In place of calculations or measurements, all entries below give a machine-learned model's estimate of what the named method would yield. Some random noise has been added.

For an interstitial Au atom at the interface that SiGe(001) forms with Mo2C (ζ-Fe2N type) (remark: an idealized interface), ML-predicted r2SCAN gives the solute segregation energy (energy with the dopant at its preferred interface site less that with it in the semiconductor) as -2.47 eV.
For Ir on Si(111) with Cl at an interstitial site at the interface (remark: an idealized interface), the ML-predicted r2SCAN interfacial segregation energy (energy at the preferred interface site, taking the semiconductor interior as zero) is -3.2 eV.
The ML-predicted r2SCAN result for the solute segregation energy (energy with the dopant at its preferred interface site less that with it in the semiconductor) of IrO2 on Si(110) with one Sb atom in place of a host Si atom at the interface (remark: an idealized interface) is -0.71 eV.
For a single B interstitial where Dy2O3 meets SiGe(001) (remark: an idealized interface; a learned potential made the glass), ML-predicted r2SCAN gives the dopant segregation energy as -2.6 eV.
In the case of Te substituting for Si at the interface of SiGe(001) with an overlayer of Pt2Si (remark: an idealized interface), the best-site segregation energy from ML-predicted r2SCAN is -0.9 eV.
With exchange and correlation described by ML-predicted r2SCAN, the minimum segregation energy (interface minus semiconductor interior, at the most favourable site) for Y (hcp) on SiGe(001) with an interstitial Nb atom at the interface (remark: an idealized interface) is -1.6 eV.
Q: What is the ML-predicted r2SCAN interfacial segregation energy for a single Ag interstitial sitting between the Tb2O3 film and the Si(001) surface (remark: an idealized interface; a learned potential made the glass)? A: about -1.53 eV.
The value we adopt for the ML-predicted r2SCAN dopant segregation energy of the Ru interstitial at the interface that Ge(001) forms with Cu (fcc) (remark: an idealized interface) is -2.9 eV.
Evaluating the segregation energy per dopant atom for Bi at a site normally held by Si at an interface site in the MnSi/SiGe(001) stack (remark: an idealized interface) with ML-predicted r2SCAN gives -0.50 eV.
For a system consisting of Ag at an interstitial site at the Ge(001) face beneath a layer of YPd3 (remark: an idealized interface), the ML-predicted r2SCAN interface segregation energy (lowest-energy interface site minus semiconductor bulk site) is -1.6 eV.
ML-predicted r2SCAN puts the interfacial segregation energy (energy at the preferred interface site, taking the semiconductor interior as zero) for a single N interstitial at the junction of Mo (bcc) and Si(110) (remark: an idealized interface) at -2.07 eV.
With exchange and correlation described by ML-predicted r2SCAN, the energy of segregation (dopant at the optimal interface site minus dopant in the semiconductor) for Nb2O5 on Si(001) with the Ru interstitial at the interface (remark: an idealized interface; a learned potential made the glass) is -1.1 eV.
The interfacial segregation energy (energy at the preferred interface site, taking the semiconductor interior as zero) for the Fe_i defect at the interface of Nb3Sn on Si(001) (remark: an idealized interface), according to ML-predicted r2SCAN, is about -2.5 eV.
Note on the Ga_Si substitutional defect at the junction of TaC and Si(001) (remark: an idealized interface): segregation energy (energy change on moving the dopant from inside the semiconductor to its most stable interface site) with ML-predicted r2SCAN is about -1.3 eV.
Evaluating the interfacial dopant segregation energy for interstitial W at the plane of contact between Ca5Ge3 (relaxed from COD 1525750) and Si(001) (remark: an idealized interface) with ML-predicted r2SCAN gives -1.3 eV.
The ML-predicted r2SCAN result for the bulk-to-interface segregation energy of an extra Mo atom between lattice sites located at the Ge(110)/Be boundary (remark: an idealized interface) is about -3.1 eV.
